{"formula": "amorphous 54.5SiO2-40.8MgO-4.7Ta2O5 (mol%)", "xc": "ML-HSE", "remark": "a learned potential made the glass", "estimated gap with tail states [eV]": 5.36}
{"formula": "a-Ge18As7Se75", "xc": "ML-HSE", "remark": "a learned potential made the glass", "estimated gap without tail states [eV]": 2.37}
{"formula": "a-Si39Al12Se49", "xc": "ML-r2SCAN+D3", "remark": "a learned potential made the glass", "estimated gap without tail states [eV]": 2.02}
{"formula": "a-Ge33As14Se53", "xc": "ML-r2SCAN+D3", "remark": "a learned potential made the glass", "estimated gap without tail states [eV]": 1.52}
{"formula": "amorphous Al74Sb26 oxynitride with 20% N", "xc": "ML-HSE", "remark": "a learned potential made the glass", "estimated gap with tail states [eV]": 3.42}
{"formula": "glassy Si-Y-Sc-O-N (cation ratio Si:Y:Sc = 47:37:16, N/(N+O) = 0.25)", "xc": "ML-r²SCAN", "remark": "a learned potential made the glass", "estimated gap with tail states [eV]": 3.49}
{"formula": "amorphous Al62Y38 oxynitride with 38% N", "xc": "ML-r²SCAN", "remark": "a learned potential made the glass", "estimated gap with tail states [eV]": 2.96}
{"formula": "amorphous La50Sc32Si18 oxide", "xc": "ML-HSE", "remark": "a learned potential made the glass", "estimated gap with tail states [eV]": 5.24}